A (210)-oriented surface of cubic AcN (actinium nitride) [Fm-3m] was studied in ML-r2SCAN, where its WF equals 2.24 eV.
SrCa6Nb3WO16 [P2/m] was studied in ML-HSE06, where its estimated electronic band gap equals 0.76 eV.